Machine-learning estimates, not calculations

- tetragonal TaAs(001)/orthorhombic ScAlN$_2$(110) [wurtzite (10-10)] junction: ML-predicted r2SCAN+rVV10 (remark: this method failed a lab check: work of separation) work of separation 2.95 J/m²